Estimates from a network trained on simulations for materials that may not exist (not calculations)

formula  symmetry  system  method  E$_m$ [eV]
Ca$_3$SmRhO$_6$  R$\bar{3}$c  diffusion of interstitial Ca, ion charge: 2, path: the easiest  ML-r2SCAN on a learned potential's paths  0.31
MgGa2O4  Imma  Mg migration by the vacancy mechanism, charge: 2, path: the easiest  ML-r2SCAN on a learned potential's paths  1.20
strontium titanium oxide  Pnma  O vacancy (V$_{O}$) diffusion, ion charge: -2, path: the easiest  ML-HSE06 on a learned potential's paths  0.44
CsEuF$_4$  Pnma  Cs vacancy (V$_{Cs}$) diffusion, ion charge: 1, path: the easiest  ML-HSE06 on a learned potential's paths  0.62
CdHgF$_4$  Cmc2$_1$  Cd vacancy (V$_{Cd}$) diffusion, ion charge: 2, path: the easiest  ML-r2SCAN+U on a learned potential's paths  1.05
PoTeSe  Pbam  Se migration by the vacancy mechanism, charge: -2, path: the easiest  ML-r2SCAN+rVV10 on a learned potential's paths  0.78
CaVO$_3$  P2$_1$/c  Ca vacancy (v$_{Ca}$) diffusion, ion charge: 3, path: the easiest  ML-r2SCAN+U on a learned potential's paths  2.45
LiSi$_2$As$_3$  Cmc2$_1$  diffusion of interstitial As, path: the easiest  ML-r2SCAN+rVV10 on a learned potential's paths  0.39
MgMnTi$_2$O$_6$  R$\bar{3}$  O vacancy (V$_{O}$) diffusion, ion charge: -2, path: the easiest  ML-r2SCAN+U on a learned potential's paths  0.84
CaDy$_2$Th$_{15}$Bi$_9$P$_2$  I4mm  diffusion of interstitial Dy, path: the easiest  ML-r2SCAN+rVV10 on a learned potential's paths  0.76
Cu$_6$Se$_5$  C2/c  Cu vacancy (V$_{Cu}$) diffusion, path: the easiest  ML-r2SCAN on a learned potential's paths  0.53
InIrF6  C2/m  In migration by the vacancy mechanism, charge: 2, path: the easiest  ML-r2SCAN+rVV10 on a learned potential's paths  1.60
CoCuSi4  P4/mmm  Si migration by the interstitial mechanism, path: the easiest  ML-r2SCAN on a learned potential's paths  0.90
Ag4ZrSe4  I-42m  Se migration by the interstitial mechanism, path: the easiest  ML-HSE06 on a learned potential's paths  0.44
Ba$_2$Mn$_2$OSe$_2$F$_2$  I4/mmm  Ba vacancy (V$_{Ba}$) diffusion, ion charge: 2, path: the easiest  ML-HSE06 on a learned potential's paths  1.65
Pd(ClO3)2  P21/c  Pd migration by the vacancy mechanism, charge: 2, path: the easiest  ML-HSE06 on a learned potential's paths  1.66